Properties predicted by machine learning for possibly hypothetical materials (not calculations).

When the (211) C$_{10}$H$_{12}$F$_8$ surface [P2$_1$/c] is calculated with ML-r2SCAN+rVV10, the ionization potential is 7.1 eV.
We ran ML-r2SCAN meta-GGA on the (110) Li$_2$N$_4$SnW surface [Pmn2$_1$] and found that its ionization potential is 5.4 eV.
When the (101) Cl$_4$Rb$_2$S surface [I4/mmm] is calculated with ML-r2SCAN+rVV10, the ionization potential is 5.4 eV.
We ran ML-r2SCAN+rVV10 on the (110) H$_2$SiCO surface [I2$_1$2$_1$2$_1$] and found that its ionization potential is 6.0 eV.
We ran ML-r2SCAN meta-GGA on the (010) N$_4$SnTiZn$_2$ surface [Pmn2$_1$] and found that its ionization potential is 5.8 eV.
When the (001) P$_3$Tc surface [Pnma] is calculated with ML-r2SCAN meta-GGA, the ionization potential is 5.1 eV.
We ran ML-r2SCAN meta-GGA on the (0001) BP surface [R$\bar{3}$m] and found that its ionization potential is 5.5 eV.
When the (10$\bar{1}$1) Lu$_2$O$_6$U surface [P321] is calculated with ML-r2SCAN meta-GGA, the ionization potential is 6.4 eV.